Machine-learning estimates for known or invented materials (not simulated directly)

amorphous silicon phosphorus oxide (Si0.55P0.45O2.225)
functional: ML-r2SCAN+rVV10
remark: a learned potential made the glass
density (d): 2.4 g/cm3

a-Te-Sn (8 at.% Sn, balance Te)
functional: ML-r2SCAN+rVV10
remark: a learned potential made the glass
density (d): 5.9 g/cm3

amorphous tellurium silicon aluminum hafnium oxide (Te0.63Si0.23Al0.09Hf0.05O1.955)
functional: ML-r2SCAN+rVV10
remark: a learned potential made the glass
density (d): 4.9 g/cm3

amorphous titanium tantalum barium oxide (Ti0.45Ta0.34Ba0.21O1.96)
functional: ML-r2SCAN+rVV10
remark: a learned potential made the glass
density (d): 5.8 g/cm3

a-P-B (27 at.% B, balance P)
functional: ML-r²SCAN
remark: a learned potential made the glass
density (d): 3.5 g/cm3

amorphous Zr58Ta26Si16 oxide
functional: ML-r2SCAN+rVV10
remark: a learned potential made the glass
density (d): 5.7 g/cm3

amorphous boron silicon oxide (B0.56Si0.44O1.72)
functional: ML-r2SCAN+rVV10
remark: a learned potential made the glass
density (d): 2.0 g/cm3

amorphous La67Si33 oxide
functional: ML-r2SCAN+rVV10
remark: a learned potential made the glass
density (d): 5.3 g/cm3

a-Hf-Ti-Si-O (cation ratio Hf:Ti:Si = 46:31:23)
functional: ML-r2SCAN+rVV10
remark: a learned potential made the glass
density (d): 6.1 g/cm3

amorphous Ge26P18Se32S24
functional: ML-r2SCAN+rVV10
remark: a learned potential made the glass
density (d): 3.5 g/cm3

a-Si-Mo-Fe (24 at.% Mo and 20 at.% Fe, balance Si)
functional: ML-r²SCAN
remark: a learned potential made the glass
density (d): 6.3 g/cm3

amorphous lanthanum niobium tungsten oxide (La0.65Nb0.29W0.06O1.88)
functional: ML-r2SCAN+rVV10
remark: a learned potential made the glass
density (d): 5.9 g/cm3

amorphous Ta24In15Se61
functional: ML-r2SCAN+rVV10
remark: a learned potential made the glass
density (d): 7.0 g/cm3

amorphous lanthanum aluminum tantalum oxide (La0.42Al0.38Ta0.2O1.7)
functional: ML-r2SCAN+rVV10
remark: a learned potential made the glass
density (d): 5.8 g/cm3

a-SiHfSrBON (21.5 at.% Si, 7.4 at.% Hf, 7 at.% Sr, 3.1 at.% B, 43.9 at.% O and 17.1 at.% N)
functional: ML-r2SCAN+rVV10
remark: a learned potential made the glass
density (d): 4.3 g/cm3

a-Te-Ag (7 at.% Ag, balance Te)
functional: ML-r2SCAN+rVV10
remark: a learned potential made the glass
density (d): 6.1 g/cm3

a-HfTaSiON (19.1 at.% Hf, 9.2 at.% Ta, 8.5 at.% Si, 33.5 at.% O and 29.7 at.% N)
functional: ML-r2SCAN+rVV10
remark: a learned potential made the glass
density (d): 8.4 g/cm3

a-SiAlLiON (18.8 at.% Si, 19.3 at.% Al, 5.7 at.% Li, 29.8 at.% O and 26.4 at.% N)
functional: ML-r2SCAN+rVV10
remark: a learned potential made the glass
density (d): 2.9 g/cm3

amorphous Si85Y9Al6 oxynitride with 62% N
functional: ML-r2SCAN+rVV10
remark: a learned potential made the glass
density (d): 3.1 g/cm3

amorphous zinc indium silicon oxide (Zn0.55In0.41Si0.04O1.245)
functional: ML-r2SCAN+rVV10
remark: a learned potential made the glass
density (d): 6.1 g/cm3

Co-Fe-B metallic glass (32 at.% Fe and 22 at.% B, balance Co)
functional: ML-r²SCAN
remark: a learned potential made the glass
density (d): 7.9 g/cm3

a-Ag-P-Ga-Te (20 at.% P, 19 at.% Ga and 8 at.% Te, balance Ag)
functional: ML-r2SCAN+rVV10
remark: a learned potential made the glass
density (d): 7.3 g/cm3

a-Sb-Te-Se-W (30 at.% Te, 18 at.% Se and 9 at.% W, balance Sb)
functional: ML-r2SCAN+rVV10
remark: a learned potential made the glass
density (d): 6.0 g/cm3

a-LaGaTiON (16 at.% La, 12.9 at.% Ga, 10.2 at.% Ti, 55.5 at.% O and 5.5 at.% N)
functional: ML-r2SCAN+rVV10
remark: a learned potential made the glass
density (d): 5.4 g/cm3

a-S-Mg (6 at.% Mg, balance S)
functional: ML-r2SCAN+rVV10
remark: a learned potential made the glass
density (d): 2.0 g/cm3

a-Te-Sb-Se (38 at.% Sb and 21 at.% Se, balance Te)
functional: ML-r2SCAN+rVV10
remark: a learned potential made the glass
density (d): 5.6 g/cm3

a-SiAlON (18.9 at.% Si, 18.9 at.% Al, 54.8 at.% O and 7.5 at.% N)
functional: ML-r2SCAN+rVV10
remark: a learned potential made the glass
density (d): 2.7 g/cm3

a-Te-Se-Ge (31 at.% Se and 15 at.% Ge, balance Te)
functional: ML-r2SCAN+rVV10
remark: a learned potential made the glass
density (d): 5.1 g/cm3

amorphous Si46Y31In23 oxide
functional: ML-r2SCAN+rVV10
remark: a learned potential made the glass
density (d): 4.3 g/cm3

amorphous Si75Zr19B6 oxynitride with 82% N
functional: ML-r2SCAN+rVV10
remark: a learned potential made the glass
density (d): 3.5 g/cm3

amorphous hafnium gallium tungsten indium oxide (Hf0.4Ga0.29W0.16In0.15O1.94)
functional: ML-r2SCAN+rVV10
remark: a learned potential made the glass
density (d): 7.3 g/cm3

amorphous Ti28Nb28Fe25La19 oxide
functional: ML-r2SCAN+rVV10
remark: a learned potential made the glass
density (d): 5.0 g/cm3